compound & space group & functional & remark & predicted band gap [eV] \\
\hline
Er$_{2}$CrC$_{3}$ & P6$_{3}$/mmc, hexagonal & ML-PBEsol & 4f levels left out & 0.0 \\